Estimated by a model fitted to DFT

LiPb (101̄1) [R3̄m] on top of W₂C (010) [Pbcn] by ML-r2SCAN+rVV10 → interfacial work of separation 2.6 J m-2
Zr₃AlN (001) [Cmcm] on top of Zr (101̄1) [P6₃/mmc] by ML-r2SCAN+rVV10 → interfacial work of separation 3.9 J m-2
Zr₅Te₆ (101̄0) [P3̄m1] on top of Ta (110) [Im3̄m] by ML-r2SCAN+rVV10 → interfacial work of separation 2.7 J m-2
LuMg (100) [Pm3̄m] on top of K (100) [Im3̄m] by ML-r2SCAN+rVV10 → interfacial work of separation 0.6 J m-2
SrF₂ (111) [Fm3̄m] on top of Ba₂PCl (0001) [R3̄m] by ML-r2SCAN+rVV10 → interfacial work of separation 0.2 J m-2
Ca (111) [Fm3̄m] on top of VIr₃ (111) [Pm3̄m] by ML-r2SCAN+rVV10 → interfacial work of separation 2.8 J m-2
TaSb₂ (001) [C2/m] on top of TmAu (100) [Pm3̄m] by ML-r2SCAN+rVV10 → interfacial work of separation 2.8 J m-2
R-3m CaGa2As2(11-20) on Pnma SnS(100) by ML-r2SCAN+rVV10 → interfacial work of separation 0.5 J m-2